Estimated by a model fitted to DFT

| Compound | Functional | Remark | Ideal work of separation [J m-2] |
|---|---|---|---|
| hcp Os(0001)/rock-salt TbN(100) | estimated r²SCAN+rVV10 | this method failed a lab check: work of separation | 2.5 |
| V(110) on a Mo₂N(001) substrate | estimated r²SCAN+rVV10 | this method has passed no lab check, and failed one on pairs that react | 5 |
| Pm-3m HoHg(110) on P6/mmm TaB2(10-12) | estimated r²SCAN+rVV10 | - | 3.1 |
| Im-3m Li(110) on I-42d AgAlS2(101) | estimated r²SCAN+rVV10 | this method failed a lab check: work of separation | 1.5 |
| hexagonal Mg(10-11)/δ-Ni₂Si(101) | estimated r²SCAN+rVV10 | - | 2.6 |
| R-3m Bi(01-15) on Im-3m W(111) | estimated r²SCAN+rVV10 | - | 2.7 |
| hexagonal YB₂(10-11)/half-Heusler LiZnN(110) | estimated r²SCAN+rVV10 | this method failed a lab check: work of separation | 2.4 |
| bcc Na(100)/orthorhombic CaAg(010) | estimated r²SCAN+rVV10 | - | 0.6 |
| orthorhombic Si₂N₂O(100)/α-Cr₂O₃(01-12) | estimated r²SCAN+rVV10 | - | 3.2 |
| hexagonal Ru(0001)/cubic CoSi(111) | estimated r²SCAN+rVV10 | - | 4.4 |
| L10 MnPt(001)/Ruddlesden-Popper Ba₂ZrS₄(001) | estimated r²SCAN+rVV10 | this method failed a lab check: work of separation | 1.2 |
| cubic LaNi₂(111)/rhombohedral Bi₄Te₃(10-14) | estimated r²SCAN+rVV10 | this method failed a lab check: work of separation | 2.1 |